Surrogate-model predictions

Within ML-HSE06, Zr on the C site paired with a Fe interstitial in cubic diamond (C) (remark: shallow levels aren't counted) is found to have a transition level above valence band (+2/+1) of 1.12 eV.